Output of a DFT surrogate for materials that may not exist (not simulated directly):

TiRu4Sn3 (111) surface (I4/mmm) by an ML model of the study of adsorption in HSE06 (starting from r2SCAN's structures) → Ead of H using HSE06 -0.81 eV
PNiSe (100) surface (P213) by an ML model of the study of adsorption in HSE06 (starting from r2SCAN's structures) → Ead of H using HSE06 -0.26 eV
Tc4C (R-3m), (0001) surface by an ML model of the study of adsorption in HSE06 (starting from r2SCAN+rVV10's structures) → CO adsorption energy (HSE06) -2.10 eV
Fe4AlB4 (001) surface (Immm) by an ML model of the study of adsorption in HSE06+D4 (starting from r2SCAN's structures) → ΔE_ads(CO) at the HSE06-D4 level -1.84 eV
ZrTa3O4 (Cmmm), (001) surface by ML-RPBE → oxygen adsorption energy calculated with the RPBE functional -1.38 eV
Mg3Ga3FeAg2 (P4/mmm), (111) surface by an ML model of the study of adsorption in HSE06 (starting from r2SCAN's structures) → Ead of O using HSE06 -0.87 eV
HfMoC (001) surface (P4/nmm) by ML-RPBE → chlorine adsorption energy calculated with the RPBE functional -1.31 eV
Mg2ZnSe2S (P21), (102) surface by an ML model of the study of adsorption in HSE06 (starting from r2SCAN's structures) → CO adsorption energy (HSE06) -0.42 eV